Estimated by a model fitted to DFT

formula; symmetry; system; theory; migration barrier [eV]
3C-CSi; F-43m, no. 216; N_i migration, q = +3; ML-predicted r²SCAN; 2.47